Rough figures, taken from calculations and perturbed at random.

Question: For the AlGaAs$_2$(112) [zincblende (110)]/trigonal Si$_3$N$_4$(10$\bar{1}$0) heterointerface, what is the ΔE$_v$ (AlGaAs$_2$ relative to Si$_3$N$_4$) in approximate r2SCAN+rVV10 with HSE06 band edges? Answer: 3.5 eV.
Modelling substitutional B on the Al or Ga site at the AlAs/GaAs(001) heterointerface (sheet concentration of 1.56×10¹⁴ atoms/cm²) with approximate DFT-r2SCAN, one finds that the band offset shift (AlAs − GaAs) is about -0.01 eV.
The short answer is that the approximate DFT-HSE06 E$_{bind}$ (neutral defects, positive if bound) for C on O's site next to Sr on Zr's site in monoclinic ZrO2 (P21/c) (remark: the host may rearrange around Sr_Zr(0)) is about 4.81 eV.
Density functional theory with approximate r2SCAN+rVV10 puts the interface separation energy for P-3m1 Ni2In3(10-10) on I41/a BaAu2O4(110) (remark: this method failed a lab check: work of separation) at 2.59 J/m^2.
For vacancy-assisted diffusion of substitutional Sn on Si sites in 4H-SiC (P6$_3$mc, 2- charge state, unpaired electrons: 2), approximate DFT-r2SCAN gives the highest TS energy among impurity hops as 2.07 eV.
The short answer is that the approximate DFT-r2SCAN band offset shift (In$_{0.5}$Ga$_{0.5}$P − GaAs) for substitutional B on the Ga or In site at the In$_{0.5}$Ga$_{0.5}$P/GaAs(001) heterointerface (sheet concentration of 0.78×10¹⁴ atoms/cm²) is 0.02 eV.
The predicted dopant segregation energy referenced to the bulk for silicon contacted by amorphous Co$_{0.50}$Si$_{0.50}$ (sample 2) with As in place of Si at site 3 of plane 3 (4 neighboring Si atoms), using approximate r2SCAN (VASP, relaxed), is -0.78 eV.
In this work, the Schottky barrier to the conduction band for CuMnAs(100) on an AgCu$_2$PS$_4$(010) substrate (remark: this method failed a lab check: a barrier's change between two metals on one substrate) at the approximate r2SCAN+rVV10 with HSE06 band edges level is about 1.2 eV.
The value we adopt for the approximate DFT-HSE06 E$_{bind}$ (p-type limit, E$_F$ = E$_v$, positive if bound) of the (S$_{O}$ + Al$_{Si}$) complex in α-quartz SiO$_2$ (P3$_2$21) (remark: Al_Si–S_O(+3) may not be converged; S_O(+2) may not be converged; the host may rearrange around S_O(+2)) is about 4.48 eV.
According to approximate DFT-HSE06, the transition level ε(2−/3−) measured from the VBM for the (Vac$_{Ga}$ + Zn$_{Ga}$) complex in zinc-blende GaAs (F$\bar{4}$3m) (remark: Zn_Ga–v_Ga can rearrange into a lower defect) equals about -0.06 eV.
For N substituting for Ge or Si at the Ge/Si(001) heterointerface (sheet concentration of 1.69×10¹⁴ atoms/cm²) (remark: another sort of site lies lower), the segregation energy from bulk Ge expected from approximate DFT-r2SCAN is about -0.51 eV.
The approximate r2SCAN+rVV10 with HSE06 band edges ΔE$_v$ (CaI$_2$ relative to LaOCl) for LaOCl on CaI2 (remark: this method failed a lab check: barrier for holes) is about 1.18 eV.
Note on O as an interstitial at the interface of Si0.75Ge0.25 on Si(001) (1.69×10¹⁴ per cm²) (remark: the alloy is an ordered stand-in; a nearly equal site gives another shift): change in the band offsets of Si$_{0.75}$Ge$_{0.25}$ relative to Si with approximate DFT-HSE06 is 0.07 eV.
The value we adopt for the approximate r2SCAN+rVV10 with HSE06 band edges ΔE$_c$ (Ca$_2$Ge relative to TiO$_2$) of the Ca$_2$Ge(011)/TiO$_2$(101) (I4$_1$/amd) heterointerface is 0.0 eV.
Based on approximate DFT-HSE06, the E$_{bind}$ (C$_{N}^{×}$ + Vac$_{O}^{•}$ ⇌ (C$_{N}$-Vac$_{O}$)$^{•}$, positive if bound) for the (Vac$_{O}$ + C$_{N}$) complex in sinoite (Si$_2$N$_2$O) is estimated at 1.57 eV.
For SnSe2 on ZrNBr (remark: this method failed a lab check: barrier for holes), the ΔE$_v$ (ZrNBr relative to SnSe$_2$) expected from approximate r2SCAN+rVV10 with HSE06 band edges is -0.04 eV.
Estimated Schottky barrier to the valence band for 6H-SiC(0001) covered by VCoSi (remark: this method failed its lab check) (approximate r2SCAN with HSE06 band edges): about 1.8 eV.
